Estimated by a model fitted to DFT

| crystal | system | theory | remark | transition level above valence band (0/-1) [eV] |
|---|---|---|---|---|
| CuAu-type GaInAs₂ | Al_In–Fe_Ga pair, ordered alloy | surrogate HSE | shallow levels aren't counted | 0.37 |